Crystal  Space group  Case  Functional  Result
Ca3Mg7Cu2 intermetallic  #166  (10-11) facet  ML-RPBE  ΔE_N (RPBE) -0.91 eV
calcium rhodium antimonide (Ca2Rh2Sb)  #15  (11-1) facet  an ML model of the study of adsorption in HSE06+D4 (starting from r²SCAN's structures)  energy of adsorption of hydrogen from D4-corrected HSE06 -1.07 eV
sodium lanthanum tantalum oxide (NaLaTa2O7)  #36  (010) facet  an ML model of the study of adsorption in HSE06+D4 (starting from r²SCAN+rVV10's structures)  energy of adsorption of sulfur from D4-corrected HSE06 1.07 eV
Ta3Sn intermetallic  #223  (111) facet  an ML model of the study of adsorption in HSE06 (starting from r²SCAN+rVV10's structures)  S adsorption energy (HSE06) -3.47 eV
aluminum antimonide (AlSb)  #62  (011) facet  an ML model of the study of adsorption in HSE06+D4 (starting from r²SCAN's structures)  energy of adsorption of carbon from D4-corrected HSE06 3.90 eV
zirconium rhodium germanide (ZrRh3Ge2)  #12  (11-3) facet  ML-RPBE  ΔE_Cl (RPBE) -1.45 eV
technetium osmium carbide (Tc2Os3C)  #164  (10-14) facet  an ML model of the study of adsorption in HSE06 (starting from r²SCAN's structures)  H adsorption energy (HSE06) -0.94 eV
GdThCo8GaGe  #35  (112) facet  ML-RPBE  *CO adsorption energy ΔE from RPBE -1.86 eV
LaHf2Pt3 intermetallic  #71  (001) facet  ML-RPBE  ΔE_N (RPBE) -0.88 eV
VNi5Zn4 intermetallic  #123  (111) facet  ML-RPBE  ΔE_O (RPBE) -1.11 eV
C5H3AgO3  #14  (010) facet  an ML model of the study of adsorption in HSE06 (starting from r²SCAN's structures)  ΔE_ads(CO) at the HSE06 level -0.23 eV
barium calcium tin oxide (Ba3CaSn2O6)  #164  (11-20) facet  an ML model of the study of adsorption in HSE06+D4 (starting from r²SCAN's structures)  E_ads of OH (HSE06+D4) -0.06 eV
Y2CuAl3 intermetallic  #8  (010) facet  ML-RPBE  ΔE_H (RPBE) -0.72 eV
Nb4SeC3  P63/mmc  (0001) surface  an ML model of the study of adsorption in HSE06 (starting from r²SCAN+rVV10's structures)  S adsorption energy (HSE06) -2.28 eV
GaAl2GeSiP3  #160  (11-20) facet  an ML model of the study of adsorption in HSE06+D4 (starting from r²SCAN's structures)  energy of adsorption of oxygen from D4-corrected HSE06 -0.47 eV
cobalt indium sulfide (Co4InS8)  #216  (210) facet  ML-RPBE  ΔE_O (RPBE) 1.40 eV